Output of a DFT surrogate for known or invented materials.

InGe3N5 in P21 (at 300 K) was studied in ML-r2SCAN, where its frequency below which heat is carried (50%) equals 58.4 cm-1. Within ML-r²SCAN+rVV10, TlNaCl2 in C2/c (at 300 K) is found to have a frequency below which heat is carried (50%) of 26.7 cm-1. Within ML-r²SCAN+U, ScAl₂O₅ in Pbam, no. 55 (temperature: 300 K) is found to have a frequency below which heat is carried (50%) of 107 cm-1. Within ML-r2SCAN, Be₂SiC₂ in P6₃mc, no. 186 (temperature: 300 K) is found to have a frequency below which heat is carried (50%) of 191 cm-1. Cr₃O₈ in Cmmm, no. 65 (temperature: 300 K) was studied in ML-r2SCAN, where its frequency below which heat is carried (50%) equals 70.4 cm-1. BiGa₂AlO₆ in C2/c, no. 15 (temperature: 300 K) was studied in ML-r2SCAN, where its frequency below which heat is carried (50%) equals 45.2 cm-1. AuSiF₆ in P1̄, no. 2 (temperature: 300 K) was studied in ML-r²SCAN+rVV10, where its frequency below which heat is carried (50%) equals 48.0 cm-1. Tl₂Nb₄O₁₁ in C2/c, no. 15 (temperature: 300 K) was studied in ML-r2SCAN, where its frequency below which heat is carried (50%) equals 104 cm-1. Tb₄As₂S₃ in Cmcm, no. 63 (temperature: 300 K) was studied in ML-r2SCAN, where its frequency below which heat is carried (50%) equals 53.5 cm-1. Sc(SeO4)F in C2/c (at 300 K) was studied in ML-r²SCAN+U, where its frequency below which heat is carried (50%) equals 67.9 cm-1. Within ML-r2SCAN, SrP₂S₄ in Cc, no. 9 (temperature: 300 K) is found to have a frequency below which heat is carried (50%) of 31.2 cm-1. Na₂AgP in Cmcm, no. 63 (temperature: 300 K) was studied in ML-r²SCAN+rVV10, where its frequency below which heat is carried (50%) equals 48.0 cm-1. Rb₂CaCeSe₄ in P2/m, no. 10 (temperature: 300 K) was studied in ML-r2SCAN, where its frequency below which heat is carried (50%) equals 45.1 cm-1. Within ML-r2SCAN, PbGe(PO4)2 in C2/c (at 300 K) is found to have a frequency below which heat is carried (50%) of 123 cm-1. Within ML-r2SCAN, Sc3Gd5O12 in Ia-3d (at 300 K) is found to have a frequency below which heat is carried (50%) of 40.2 cm-1. Within ML-r²SCAN+rVV10, ScMn₅Ga₂Te₄Se₅ in P1̄, no. 2 (temperature: 300 K) is found to have a frequency below which heat is carried (50%) of 28.8 cm-1. K2ZnSbP5 in C2 (at 300 K) was studied in ML-r²SCAN+rVV10, where its frequency below which heat is carried (50%) equals 37.7 cm-1. MgCl₂ (magnesium chloride) in Pnnm, no. 58 (temperature: 300 K) was studied in ML-r²SCAN+rVV10, where its frequency below which heat is carried (50%) equals 85.2 cm-1. Pb₂SnO₂F₂ in C2/m, no. 12 (temperature: 300 K) was studied in ML-r²SCAN+rVV10, where its frequency below which heat is carried (50%) equals 33.4 cm-1. Within ML-r²SCAN+rVV10, Bi₂OSe₂ in P4/nmm, no. 129 (temperature: 300 K) is found to have a frequency below which heat is carried (50%) of 50.1 cm-1. Mg₂ThH₈ in Immm, no. 71 (temperature: 300 K) was studied in ML-r2SCAN, where its frequency below which heat is carried (50%) equals 66.4 cm-1. Within ML-r2SCAN, ZnHgCr4S8 in F-43m (at 300 K) is found to have a frequency below which heat is carried (50%) of 54.6 cm-1. Within ML-r²SCAN+rVV10, Li₃Cu₃Se₂S₄ in P1̄, no. 2 (temperature: 300 K) is found to have a frequency below which heat is carried (50%) of 38.7 cm-1. BiPdO₃ in P2₁/c, no. 14 (temperature: 300 K) was studied in ML-r2SCAN, where its frequency below which heat is carried (50%) equals 42.2 cm-1.